Calculated results with some random noise added

1. monoclinic HfO2, complex of La replacing a Hf atom and Lu at a Hf site: approximate HSE06 (remark: the host may rearrange around La_Hf–Lu_Hf(+2); the host may rearrange around La_Hf(+1)) binding energy associated with La_Hf(+1) + Lu_Hf(+1) → La_Hf–Lu_Hf(+2) 0.89 eV